## ZrGeTe3 (space group Pnma, orthorhombic), tellurium-on-zirconium antisite
ML-r²SCAN+rVV10 with HSE06 band edges results
remark: further charges may be stable
charge-state transition level (+/0) referenced to the VBM: 0.13 eV